The following values are all machine-learning estimates of the named functional's results, rather than calculations or measurements. Some random noise has been added.

The table lists the estimated r²SCAN dopant segregation energy (positive if the dopant prefers the semiconductor interior to every interface site) for the Te-on-Si substitution at the interface between CaGe2 (CaSi2 type) and Si(111) (remark: an idealized interface) as -1.59 eV.
If you need the interface segregation energy for an interstitial Cu atom at the plane of contact between Sb (arsenic type) and Si(111) (remark: an idealized interface), estimated r²SCAN gives -1.10 eV.
Estimated HSE06 | diamond cubic Si containing one Ni atom in an interstitial position attached to a vacancy decorated with three N on adjacent substitutional sites | interstitial detachment energy (cost of moving the added interstitial far from the cluster, all species neutral) | 1.6 eV
In estimated HSE06, the association energy (energy cost of separating the pair) for neutral defects associated with $\mathrm{As_{F}}$–$\mathrm{Sc_{i}}$ in fluorite calcium difluoride is about 4.6 eV.
For the In(101)/Al-ended Ti2AlN(0001) stack with B at a coverage of 0.29 ML between the layers (remark: this method has passed no lab check, and failed one on pairs that react), we find the estimated r2SCAN+rVV10 relaxed film-substrate work of separation to be about 1.31 J/m2.
If estimated HSE06 is used for Na_{Ge}–Fe_{Si} in zinc-blende SiGe (atomically ordered alloy), the resulting binding energy (positive if they attract) (between neutral defects) is 1.71 eV.
Question: For the Mo(110)/Pd-ended PdCoO2(0001) stack with B at an areal density of 5.8 nm^-2 between the layers (remark: not checked against measurements), what is the work of separation after relaxation in estimated r²SCAN? Answer: 4.6 J/m2.
Here the complex binding energy (positive if bound) for neutral pair from neutral constituents for the vacancy-barium pair (V_Hf–Ba_Zr) in ordered Hf0.5Zr0.5O2 (Pc, chemically ordered alloy) is given by estimated HSE06 as 1.2 eV.
The estimated r²SCAN data give the segregation energy (minimum dopant energy over interface sites minus its energy within the semiconductor) for a single Ag interstitial placed at the TiGe2 (C54)-on-Si(111) interface (remark: an idealized interface) as about -2.2 eV.
